Calculated results with some random noise added

bixbyite In2O3, zinc substituting for indium next to a vacancy on the oxygen site
functional: approximate HSE06
binding energy in the neutral charge state: 3.58 eV

wurtzite AlN, C replacing a N atom paired with a missing Al atom
functional: approximate HSE06
remark: C_N–v_Al(-4) may not be converged; C_N–v_Al can rearrange into a lower defect; v_Al can rearrange into a lower defect
binding energy of the -4 complex: -1.79 eV

monoclinic HfO2, O vacancy immediately neighbouring a single Ca atom replacing Hf
functional: approximate HSE06
complex binding energy, Ca_Hf(-2) + v_O(+2) → Ca_Hf–v_O(0): 1.89 eV